Surrogate-model predictions

Task: estimate the ML-HSE06 result for Be on Zr's site next to W on Zr's site in monoclinic ZrO2 [P21/c] (remark: shallow levels aren't counted).
Answer: transition level ε(-2/-3) measured from the VBM 5.13 eV

Task: estimate the ML-estimated HSE06 result for C at the O position paired with Ca at the Y position in cubic Y2O3 (remark: shallow levels aren't counted).
Answer: transition level ε(+3/+1) measured from the VBM 3.04 eV

Task: estimate the estimated HSE06 result for Pt on C's site next to Si on C's site in 4H-SiC [P63mc] (remark: shallow levels aren't counted).
Answer: transition level ε(-1/-2) measured from the VBM 3.03 eV

Q: What does ML-HSE06 give for Lu on Hf's site next to interstitial Li in HfO2 [Pca21] (remark: shallow levels aren't counted)?
A: The transition level ε(0/-2) measured from the VBM is 5.61 eV.

Q: What does ML-estimated HSE06 give for Hf at the In position paired with La at the In position in bixbyite In2O3 (remark: shallow levels aren't counted)?
A: The transition level ε(+2/+1) measured from the VBM is 0.12 eV.

Q: What does surrogate HSE06 give for Li on Ge's site next to a vacancy of Ge in rutile GeO2 [P42/mnm] (remark: shallow levels aren't counted)?
A: The transition level ε(-3/-4) measured from the VBM is 2.63 eV.

Q: What does surrogate HSE06 give for Se on As's site next to interstitial Li in zinc-blende GaAs [F-43m] (remark: shallow levels aren't counted)?
A: The transition level ε(+2/0) measured from the VBM is 1.2 eV.

Task: estimate the ML-estimated HSE06 result for P at the Si position paired with Sn at the Si position in β-Si3N4 (remark: shallow levels aren't counted).
Answer: transition level ε(-1/-3) measured from the VBM 4.81 eV

Q: What does ML-HSE06 give for Cu at the La position paired with an O interstitial in hexagonal La2O3 [P-3m1] (remark: shallow levels aren't counted)?
A: The transition level ε(+2/0) measured from the VBM is 0.92 eV.

Task: estimate the surrogate HSE06 result for Ca at the Ga position paired with Sc at the Ga position in InGaZnO4 [P2/m] (ordered alloy phase) (remark: shallow levels aren't counted).
Answer: transition level ε(0/-1) measured from the VBM 0.55 eV

Task: estimate the estimated HSE06 result for Ga at the N position paired with Hf at the Al position in wurtzite AlN [P6_3mc] (remark: shallow levels aren't counted).
Answer: transition level ε(+4/+3) measured from the VBM 0.54 eV

Q: What does ML-predicted HSE06 give for Cl at the Sb position paired with the vanadium interstitial in cubic GaSb (remark: shallow levels aren't counted)?
A: The transition level ε(+2/+1) measured from the VBM is 0.06 eV.

Q: What does ML-estimated HSE06 give for La at the Ga position paired with P at the Ga position in wurtzite GaN (remark: shallow levels aren't counted)?
A: The transition level ε(+2/0) measured from the VBM is 2.89 eV.

Q: What does ML-HSE06 give for Mo on Ca's site next to Sc on Ca's site in CaF2 [Fm-3m] (remark: shallow levels aren't counted)?
A: The transition level ε(0/-1) measured from the VBM is 8.11 eV.

Q: What does ML-predicted HSE06 give for O at the Si position paired with the Li interstitial in zinc-blende Si0.5Ge0.5 (ordered alloy phase) (remark: shallow levels aren't counted)?
A: The transition level ε(0/-1) measured from the VBM is 0.64 eV.

Q: What does surrogate HSE06 give for Fe at the Si position paired with N at the O position in α-quartz SiO2 [P3_221] (remark: shallow levels aren't counted)?
A: The transition level ε(+2/+1) measured from the VBM is 0.53 eV.

Task: estimate the surrogate HSE06 result for substitutional Al paired with the Co interstitial in diamond (C) (remark: shallow levels aren't counted).
Answer: transition level ε(0/-1) measured from the VBM 5.04 eV

Task: estimate the ML-HSE06 result for Ca at the B position paired with a B vacancy in cubic BAs (remark: shallow levels aren't counted).
Answer: transition level ε(-1/-2) measured from the VBM 1.19 eV

Q: What does estimated HSE06 give for B at the Mg position paired with the Li interstitial in B1 MgO (remark: shallow levels aren't counted)?
A: The transition level ε(+2/+1) measured from the VBM is 5.2 eV.

Task: estimate the ML-HSE06 result for Cl at the O position paired with the Ni interstitial in rutile (TiO2) (remark: shallow levels aren't counted).
Answer: transition level ε(+3/+2) measured from the VBM 1.79 eV

Task: estimate the surrogate HSE06 result for B at the Be position paired with N at the O position in wurtzite BeO [P6_3mc] (remark: shallow levels aren't counted).
Answer: transition level ε(+1/0) measured from the VBM 1.29 eV

Q: What does estimated HSE06 give for As on Ge's site next to Te on Ge's site in diamond-cubic Ge [Fd-3m] (remark: shallow levels aren't counted)?
A: The transition level ε(+3/+2) measured from the VBM is 0.14 eV.

Task: estimate the ML-estimated HSE06 result for Sn at the Si position paired with the Na interstitial in ZrSiO4 [I4_1/amd] (remark: shallow levels aren't counted).
Answer: transition level ε(+1/-1) measured from the VBM 5.09 eV

Task: estimate the estimated HSE06 result for Ca at the Al position paired with K at the Al position in α-Al2O3 (remark: shallow levels aren't counted).
Answer: transition level ε(-1/-2) measured from the VBM 2.26 eV

Task: estimate the estimated HSE06 result for Mo at the Sc position paired with Zr at the Sc position in cubic Sc2O3 (remark: shallow levels aren't counted).
Answer: transition level ε(+1/0) measured from the VBM 4.7 eV

Q: What does ML-HSE06 give for Be at the B position paired with In at the B position in h-BN [P6_3/mmc] (remark: shallow levels aren't counted)?
A: The transition level ε(0/-1) measured from the VBM is 1.75 eV.

Task: estimate the ML-predicted HSE06 result for F at the O position paired with Ni at the Sn position in cassiterite (SnO2) (remark: shallow levels aren't counted).
Answer: transition level ε(0/-1) measured from the VBM 1.35 eV

Task: estimate the surrogate HSE06 result for Nb on W's site next to Sr on W's site in 2H-WSe2 [P63/mmc] (remark: shallow levels aren't counted).
Answer: transition level ε(+1/0) measured from the VBM 0.1 eV

Q: What does ML-predicted HSE06 give for Na at the Zn position paired with the N interstitial in cubic ZnSe (remark: shallow levels aren't counted)?
A: The transition level ε(+1/0) measured from the VBM is 0.38 eV.

Task: estimate the ML-predicted HSE06 result for Cu on Sn's site next to Zn on Sn's site in α-SnO [P4/nmm] (remark: shallow levels aren't counted).
Answer: transition level ε(0/-1) measured from the VBM 0.3 eV

Task: estimate the ML-predicted HSE06 result for interstitial Cu next to interstitial Si in diamond cubic Si [Fd-3m] (remark: shallow levels aren't counted).
Answer: transition level ε(0/-1) measured from the VBM 0.95 eV

Q: What does ML-HSE06 give for In at the Hf position paired with In at the Hf position in HfSiO4 [I4_1/amd] (remark: shallow levels aren't counted)?
A: The transition level ε(+1/0) measured from the VBM is 0.03 eV.